Ba₂Nb₅O₉(001) (P4/mmm)/MoTe₂(0001) (P6₃/mmc) interface | ML-r2SCAN+rVV10 with HSE06 band edges (remark: this method failed a lab check) | E_c − E_F at the interface 0.18 eV
Y₂CaF₈ [C2/m, No. 12] | ML-r2SCAN+U and HSE06 | static dielectric constant 9.2
Al₂Nb₇O₁₅ [C2/m, No. 12], (100) surface plane | ML-r2SCAN | γ_surf 1.12 J/m2
WNb₃ [P6₃/mmc, No. 194], (10-11) surface plane | ML-r2SCAN | vacuum work function 3.84 eV
Ta₂Te₃(20-1) (C2/m)/ZrS₃(001) (P2₁/m) | ML-r2SCAN+rVV10 (remark: this method failed a lab check) | work of separation (WoS) 0.27 J/m2
ZnNi₃ [Pmmm, No. 47] | ML-r2SCAN | estimated band gap E_g 0.00 eV
zinc orthogermanate [Pnma, No. 62], (011) surface plane, from the bulk band edges | ML-r2SCAN | valence band maximum below the vacuum level 7.60 eV
Cr(110) on NbB(010) (CrB structure) | ML-r2SCAN+rVV10 (remark: this method failed a lab check) | interfacial cleavage energy 4.21 J/m2
Bi₂Te₂S [R-3m, No. 166], substitutional thorium impurity at the tellurium site (Th_Te) | ML-r2SCAN+rVV10 with HSE06 band edges (remark: further charges may be stable) | (+/0) thermodynamic transition level above the valence band edge 0.64 eV
CsTeO₂F [Cm, No. 8] | ML-HSE06 | estimated band gap E_g 4.62 eV
iridium [I4/mmm, No. 139], Si as a dilute alloying solute | ML-r2SCAN | solution energy relative to the elemental solute -0.40 eV
zinc(II) fluoride [I-42d, No. 122] | ML-r2SCAN | estimated band gap E_g 4.63 eV